La6Ru7Al16 [Cmmm] by ML-r2SCAN meta-GGA (remark: without LO-TO splitting) -> top zone-centre optical mode 363 cm-1
C8F8 [I41/a] by ML-r2SCAN meta-GGA (remark: without LO-TO splitting) -> top zone-centre optical mode 1679 cm-1
La3ScO6 [Cmc2_1] by ML-r2SCAN meta-GGA (remark: without LO-TO splitting) -> top zone-centre optical mode 626 cm-1
Na5Mn3Gd4O12 [C2/m] by ML-r2SCANh (remark: without LO-TO splitting) -> top zone-centre optical mode 606 cm-1